Formula & Symmetry & Theory & Heat of formation [eV/atom] \\
\hline
Al1 Ba1 Na1 S3 & Pnma & ML-DFT (r2SCAN) & -1.77 \\
Al9 Cd4 Sb17 Sr2 & P1 & ML-r²SCAN+rVV10 & -0.26 \\